Calculated results with some random noise added

{"formula": "HZO", "sg": "Pc, no. 7", "case": "C(O)–N(O) complex, alloy in an ordered configuration", "xc": "approximate DFT-HSE06", "remark": "C_O–N_O(+5) may not be converged; the host may rearrange around C_O(+6); C_O(+6) may not be converged; a level of C_O–N_O may be missing", "E_bind for C(O)⁶⁺ + N(O)¹⁻ ⇌ (C(O)-N(O))⁵⁺ (energy released on pairing) [eV]": 2.66}
{"formula": "tetragonal SrTiO3", "sg": "I4/mcm", "case": "Al on Ti's site next to Na on Sr's site", "xc": "approximate DFT-HSE06", "remark": "sensitive to the host's soft mode; the perfect host can distort, which the reference lacks; the host may rearrange around Al_Ti–Na_Sr(0)", "E_bind for Fermi level at the host's own trapped hole's level (energy released on pairing) [eV]": 0.61}
{"formula": "theta-alumina", "case": "Si(Al)–V(Al) complex", "xc": "approximate DFT-HSE06", "remark": "the host may rearrange around Si_Al–v_Al(+1)", "E_bind for Si(Al)¹⁺ + V(Al)⁰ ⇌ (Si(Al)-V(Al))¹⁺ (energy released on pairing) [eV]": -0.13}
{"formula": "hexagonal boron nitride", "case": "O(N)–O(N) complex", "xc": "approximate DFT-HSE06", "E_bind for O(N)⁰ + O(N)¹⁺ ⇌ (O(N)-O(N))¹⁺ (energy released on pairing) [eV]": 0.34}
{"formula": "monoclinic HfO2", "sg": "P21/c", "case": "In on Hf's site next to Sn on Hf's site", "xc": "approximate DFT-HSE06", "E_bind for Fermi energy at mid-gap (energy released on pairing) [eV]": -0.14}
{"formula": "2H-tungsten diselenide", "case": "N(Se)–O(Se) complex", "xc": "approximate DFT-HSE06", "E_bind for N(Se)¹⁻ + O(Se)⁰ ⇌ (N(Se)-O(Se))¹⁻ (energy released on pairing) [eV]": 0.44}
{"formula": "Cu2O", "sg": "Pn-3m", "case": "Mg on Cu's site next to Na on Cu's site", "xc": "approximate DFT-HSE06", "E_bind for Mg(Cu)¹⁺ + Na(Cu)⁰ ⇌ (Mg(Cu)-Na(Cu))¹⁺ (energy released on pairing) [eV]": 0.89}
{"formula": "CuAu-type As2GaIn", "case": "Be(Ga)–Te(As) complex, alloy in an ordered configuration", "xc": "approximate DFT-HSE06", "E_bind for Fermi energy at the valence band edge (energy released on pairing) [eV]": 0.06}